Estimated by a model fitted to DFT

ML-predicted r²SCAN+rVV10 predicts that Cmcm Pd3Te2(010) on F-43m AlSb(100) (remark: this method failed a lab check: work of separation) has a work of separation (WoS) of 1.7 J/m². ML-predicted r²SCAN+rVV10 gives Fm-3m Co(110) on Pm-3m ErMg(110) a work of separation (WoS) of 3.36 J/m². ML-predicted r²SCAN+rVV10 gives Pbca PdS2(001) on Pnma NaMgF3(010) a work of separation (WoS) of 0.46 J/m². ML-predicted r²SCAN+rVV10 predicts that Fm-3m Pd(100) on P21/c Pd7Se2(001) has a work of separation (WoS) of 2.98 J/m².